Calculated results with some random noise added

Calculations on interstitial W with charge 0 in SiGe, ordered as zinc blende (the real alloy is random) with approximate r2SCAN (remark: At the highest saddle the closed shell isn't the lowest electronic state; If the spin changes on the way, to 2 unpaired electrons, the barrier in r2SCAN could be as low as 2.16 eV; If the spin changes on the way, to 2 unpaired electrons, the barrier in HSE06 could be as low as 2.18 eV; If the spin changes on the way, to 4 unpaired electrons, the barrier in r2SCAN in the smaller cell could be as low as 2.20 eV) yield a diffusion barrier (in all three dimensions) of 2.83 eV.

With approximate HSE06, we obtain for a complex of Hf substituting for Y and substitutional Al on the Y site at nearest-neighbour separation in bixbyite Y2O3 a Fermi-level-dependent binding energy at the host's own trapped hole's level of -0.76 eV.

With approximate HSE06, we obtain for Zr on interstitial sites in charge state +1 in zinc-blende GaSb (unpaired electrons: 3) (remark: If the spin changes on the way, to 1 unpaired electrons, the barrier in r2SCAN could be as low as 1.47 eV) an activation energy for migration (in all three dimensions) of 2.39 eV.

Calculations on a vacant indium site beside a phosphorus atom occupying an indium site in zinc-blende InP with approximate HSE06 (remark: P_In–v_In(+1) can rearrange into a lower defect; P_In–v_In can rearrange into a lower defect) yield a ε(+1/0) above the valence band maximum of 0.94 eV.

Calculations on the F_O substitutional defect in the first coordination shell of one C atom in place of a host O atom in monoclinic HfO2 in P21/c with approximate HSE06 (remark: C_O–F_O(+5) may not be converged) yield a location of ε(+5/+4) above the valence band edge of 2.3 eV.

Calculations on a V_O vacancy next to a H_i interstitial in monoclinic ZrO2 with approximate HSE06 (remark: the atom fills the vacancy) yield a ε(+1/0) referenced to the valence band edge of 4.94 eV.

With approximate r2SCAN, we obtain for Na migration by the interstitial mechanism in SiC in F-43m (3C, charge +1) an energy barrier for diffusion (excluding formation) (in all three dimensions) of 1.89 eV.

With approximate HSE06, we obtain for one Cu atom in place of a host Zn atom next to the Zn interstitial in wurtzite ZnO (remark: Cu_Zn–Zn_i(+2) has rearranged away from the named sites) a pair binding energy (Cu_Zn(0) + Zn_i(+2) → Cu_Zn–Zn_i(+2)) of 0.06 eV.

With approximate HSE06, we obtain for a complex of F substituting for O and a Ti atom occupying a Ga site in monoclinic Ga2O3 a ε(+2/+1) referenced to the valence band edge of 2.98 eV.

Calculations on Sc on Al's site next to Si on Al's site in wurtzite AlN with approximate HSE06 yield a binding energy when E_F lies at mid-gap of 0.48 eV.

Calculations on a complex of the O monovacancy and Ti at a site normally held by In at nearest-neighbour separation in bixbyite In2O3 with approximate HSE06 yield a Fermi-level-dependent binding energy at the host's own trapped hole's level of -0.61 eV.

With approximate HSE06, we obtain for the Ca_Ga-Mn_Ga pair in hexagonal GaN a binding energy (positive if they attract) (between neutral defects) of 1.01 eV.

Calculations on the 1NN complex of P on the Te sublattice with N occupying one Te site in zinc-blende ZnTe with approximate HSE06 yield a binding energy for E_F pinned at mid-gap of -0.23 eV.

Calculations on interstitial Cr in charge state +1 in InGaAs2 in P-4m2 (ordered zinc-blende, unpaired electrons: 5) with approximate r2SCAN yield a migration energy (within the (0 0 1) plane) of 0.44 eV.

With approximate HSE06, we obtain for a complex of a vacancy on the Si site and an O interstitial in β-Si3N4 (remark: v_Si–O_i(-4) may not be converged; v_Si–O_i can rearrange into a lower defect) a E(-3/-4) − E_VBM of 2.76 eV.

With approximate HSE06, we obtain for the N_O-V_O complex in cuprite Cu2O a transition level below conduction band (0/-1) of 1.96 eV.

Calculations on a nearest-neighbor pair of a H interstitial and a vacant Be site in wurtzite BeO with approximate HSE06 yield a +1/0 thermodynamic level below the CBM of 8.46 eV.

Calculations on substitutional nitrogen on the oxygen sublattice paired with silicon in place of one lanthanum atom in hexagonal La2O3 in P-3m1 with approximate HSE06 (remark: the host may rearrange around N_O(+2)) yield an association energy for N_O(+2) + Si_La(+1) → N_O–Si_La(+3) of 0.07 eV.

Calculations on the Mg_Al-Zr_Al complex in α-Al2O3 with approximate HSE06 yield a stabilization energy of the pair in Mg_Al(-1) + Zr_Al(0) → Mg_Al–Zr_Al(-1) of 0.53 eV.

With approximate HSE06, we obtain for substitutional indium on the germanium sublattice paired with sulfur substituting for germanium in germanium (remark: a level of In_Ge–S_Ge(-1) may be missing) a binding energy at E_F = the conduction band's bottom of 0.55 eV.

Calculations on Ti occupying one Hf site adjacent to the N-on-O substitution in HfZrO4 in Pc (an ordered alloy) with approximate HSE06 (remark: the host may rearrange around N_O–Ti_Hf(+5); the host may rearrange around N_O(+7); N_O(+7) may not be converged; the host may rearrange around Ti_Hf(+2)) yield a binding energy evaluated at the host's own trapped hole's level of 0.98 eV.

Calculations on Mg occupying one Sc site adjacent to Mg at a site normally held by Sc in cubic Sc2O3 in Ia-3 with approximate HSE06 (remark: the host may rearrange around Mg_Sc–Mg_Sc(+2); the host may rearrange around Mg_Sc–Mg_Sc(+1)) yield a location of ε(+2/+1) above the valence band edge of -0.05 eV.

With approximate HSE06, we obtain for a nearest-neighbor pair of Zn in place of one Sn atom and In substituting for Sn in rutile SnO2 (remark: the host may rearrange around In_Sn–Zn_Sn(0); the host may rearrange around In_Sn–Zn_Sn(-1)) a transition level above valence band (0/-1) of 1.18 eV.

Calculations on F on the O sublattice next to Ca occupying one La site in rhombohedral LaAlO3 in R-3c with approximate HSE06 yield a charge-neutral pair binding energy of 5.46 eV.